Neural-network predictions for real and hypothetical materials

With ML-r2SCAN, we obtain for PaBeAl3C4 (space group Cm, no. 8) a hole effective mass of 0.9 m0.

With ML-r2SCAN+U, we obtain for Ni2CoTi3(PO4)6 (space group C2/c, no. 15) a hole effective mass of 12 m0.

With ML-r2SCAN+rVV10, we obtain for FrLiMgTe2 (space group I-4m2, no. 119) a hole effective mass of 1.1 m0.

With ML-r2SCAN+rVV10, we obtain for Rb2Y2USe6 (space group C2/m, no. 12) a hole effective mass of 12 m0.

Calculations on YHoHfCuO6 (space group P-1, no. 2) with ML-r2SCAN yield a hole effective mass of 4 m0.

With ML-r2SCAN+rVV10, we obtain for CdZn4Te5 (space group P21, no. 4) a hole effective mass of 0.6 m0.

With ML-r2SCAN, we obtain for Ag5CrF8 (space group P21/c, no. 14) a hole effective mass of 8 m0.

With ML-r2SCAN+rVV10, we obtain for K3PtO2 (space group Pnnm, no. 58) a hole effective mass of 17 m0.

With ML-r2SCAN+rVV10, we obtain for NH4Au(SCN)2 (space group C2/c, no. 15) a hole effective mass of 1.4 m0.

With ML-r2SCAN+rVV10, we obtain for Na7O2I2Br (space group I4/mmm, no. 139) a hole effective mass of 6 m0.

With ML-r2SCAN, we obtain for SiAs2O7 (space group Pnnm, no. 58) a hole effective mass of 4 m0.

With ML-r2SCAN, we obtain for Ag3(SO4)F (space group P-43m, no. 215) a hole effective mass of 1.6 m0.

Calculations on RbScO2 (space group I-42d) with ML-r2SCAN yield a hole effective mass of 4 m0.

Calculations on SrPrYTlRhS6 (space group P-1, no. 2) with ML-r2SCAN yield a hole effective mass of 1.5 m0.

Calculations on K5CoF8 (space group I-4, no. 82) with ML-r2SCAN+U yield a hole effective mass of 39 m0.

With ML-HSE06, we obtain for BiMnF5 (space group P21/m) a hole effective mass of 11 m0.